# ML estimates for possibly hypothetical materials (not first-principles results)

[ML-r2SCAN] La2Sc2Ga3Ag6Sn3 (Pmmm): elastic constant (C66) = 48.1 GPa
[ML-r2SCAN] Ca6Ti5OS15 (C2221): elastic constant (C66) = 27.4 GPa
[ML-r2SCAN] CrTcP2 (Pmmm): elastic constant (C66) = 156.5 GPa
[ML-r2SCAN] Ti8Al3 (C2/m): elastic constant (C66) = 89.6 GPa
[ML-r2SCAN] ScNiPd2Sn2 (Pmn21): elastic constant (C66) = 43.1 GPa
[ML-r2SCAN] ZrSbPd6 (P4/mmm): elastic constant (C66) = 75.7 GPa
[ML-r2SCAN] CoRh3Ir12 (P4/mmm): elastic constant (C66) = 245.8 GPa
[ML-r2SCAN+rVV10] ThTa2P6 (C2/m): elastic constant (C66) = 81.0 GPa
[ML-r2SCAN+rVV10] Sr2SiSe2S2 (I-4): elastic constant (C66) = 17.7 GPa
[ML-r2SCAN] BaSr2NiO6 (P21/c): elastic constant (C66) = 35.7 GPa
[ML-r2SCAN] Mg4Ni3Pd2Pt (Amm2): elastic constant (C66) = 66.9 GPa
[ML-r2SCAN] Ag2Zn (Pnma): elastic constant (C66) = 40.1 GPa
[ML-r2SCAN] Yb2Fe2Zn (C2/c): elastic constant (C66) = 29.7 GPa
[ML-r2SCAN] Y2AlPd (P21/m): elastic constant (C66) = 35.5 GPa
[ML-r2SCAN] CuGaZn2 (Cmcm): elastic constant (C66) = 35.1 GPa
[ML-r2SCAN] Y6AuIn5 (Cmmm): elastic constant (C66) = 9.0 GPa
[ML-r2SCAN] Pb(AsO4)F (Pnma): elastic constant (C66) = 19.8 GPa
[ML-r2SCAN+U] Zr4Mn4MoRh3O20 (Pmmm): elastic constant (C66) = 77.1 GPa
[ML-r2SCAN] CuPd2Au2 (I4/mmm): elastic constant (C66) = 38.8 GPa
[ML-r2SCAN+rVV10] C7H13Ge3 (P-1): elastic constant (C66) = 7.6 GPa
[ML-r2SCAN] YMnSnHg2 (C2/c): elastic constant (C66) = 27.2 GPa
[ML-r2SCAN] Fe3Ga9Zn2 (Immm): elastic constant (C66) = 55.2 GPa
[ML-r2SCAN] Nb4WSn5 (P4/mmm): elastic constant (C66) = 79.7 GPa
[ML-r2SCAN] Ce4Mn4Pt7C3 (P-1): elastic constant (C66) = 47.8 GPa